Approximate values from a learned model (not first-principles results)

crystal, system, method, surface energy [J/m²]
CdI2-type Br2Co, (10-13) slab, ML-r2SCAN+U+rVV10, 0.32